Estimates for ideal, clean interfaces

[estimated r2SCAN+rVV10] Im-3m Ta(110) on I-42d MgSiAs2(110) (remark: this method failed a lab check: work of separation): work of separation = 2.66 J/m^2